Formula & Symmetry & Functional & Coefficient α of the SOC-induced valence-band spin splitting [eV Å] \\
\hline
Sr$_6$Ge$_3$Te$_6$Se$_2$S$_4$ & Pmn2$_1$, #31 & ML-r2SCAN+SOC & 0.1225 \\
YF$_3$ (yttrium fluoride) & Pm$\bar{3}$m, #221 & ML-r2SCAN+SOC & 0.0000 \\
Cs$_2$PbBi$_2$O$_6$ & C2/m, #12 & ML-r2SCAN+SOC & 0.0000 \\
NaMoSe2 & P63/mmc & ML-r2SCAN+SOC & 0.0000 \\